These calculated values have been blurred a little, so none is exact.

Approximate r²SCAN puts the minimum computed energy of the pair at 3.74 Å relative to the pair at its shortest separation (total charge +1) for a defect pair of substitutional Sn on the Ga site and substitutional P on the N site in alpha-GaN at -0.19 eV.
The approximate HSE06 functional places the highest saddle-point energy for solute jumps for vacancy-assisted diffusion of substitutional Y on Hf sites in monoclinic HfO2 (q = -5) (remark: The guest and the vacancy have formal charges of one sign, so they may repel, and be kept together only by the definition) at 2.3 eV.
With the approximate r²SCAN functional, the migration barrier for 3D percolation for Ca(i) diffusion in corundum Al2O3 (q = +2) works out to 3.24 eV.
For Pb replacing Ge or Si at the interface between Ge and the Si(110) substrate (sheet concentration of 1.59×10¹⁴ atoms/cm²), we find the approximate r²SCAN change in band offsets (germanium relative to silicon) to be 0.0 eV.
For Zr3Cu4Si2 on zinc telluride (001) (remark: this method failed its lab check), the n-type Schottky barrier expected from approximate r2SCAN with HSE06 band edges is about 0.8 eV.
The ΔE_seg (In0.5Al0.5As bulk → interface) for O incorporated on the As sublattice at the In0.5Al0.5As-on-In0.5Ga0.5As(001) interface (sheet concentration of 1.44×10¹⁴ atoms/cm²), according to approximate r²SCAN, is about 0.0 eV.
Next is N on O's site next to W on In's site in bixbyite In2O3 (Ia-3), where approximate r²SCAN puts the minimum computed energy of the pair at 4.31 Å relative to the pair at its shortest separation (total charge +2) at 0.83 eV.
For F(i) diffusion in zinc blende GaAs (q = -1), the migration barrier for 3D percolation at the approximate r²SCAN level of theory is 1.20 eV.
For the unrelaxed work of adhesion of an AuIn2 (111) contact to palladium disulfide monolayer, approximate r2SCAN+rVV10 yields 0.10 J m-2.
Approximate HSE06 predicts the binding energy Eb (neutral pair from neutral constituents, positive = bound) for a defect pair of a Si-on-C antisite and substitutional Cl on the C site in 4H-SiC (P63mc, no. 186) to be about 0.06 eV.
The approximate HSE06 number for the migration barrier for 3D percolation of Ru(i) diffusion in rhombohedral TaLiO3 (q = +4, unpaired electrons: 2) (remark: In r2SCAN the search met a form with two or more host atoms on other elements' sites, 1.9 eV under the path's top) is about 3.0 eV.
This section concerns the Se-for-Ge substitution at plane 5, site 3 (1 Ge + 3 Si coordination) in a-Ti0.33(Si,Ge)0.67-on-Si0.5Ge0.5 contact sample 4, whose electron Schottky barrier shift ΔφBn in approximate r2SCAN (Ansatz, on VASP's structure, cells: 2) is -0.57 eV.
Note that the approximate HSE06 (-/0) thermodynamic transition level above the valence band edge for a defect pair of substitutional P on the Si site and substitutional C on the Si site in β-Si3N4 is 4.1 eV.
The approximate PBE0 value of the binding energy Eb (Hf(Al)^{0} + H(i)^{-} -> (Hf(Al)–H(i))^{-}, positive = bound) for Hf on Al's site next to interstitial H in alpha-Al2O3 (R-3c) is 1.48 eV.
With exchange and correlation described by approximate HSE06, the binding energy Eb (EF at the VBM, positive = bound) for a defect pair of interstitial N and substitutional B on the Ga site in wurtzite GaN (P63mc, no. 186) is 1.87 eV.
The approximate r²SCAN value of the highest saddle-point energy for solute jumps for vacancy-assisted diffusion of substitutional Sn on Pt sites in fcc Pt is about 1.0 eV.
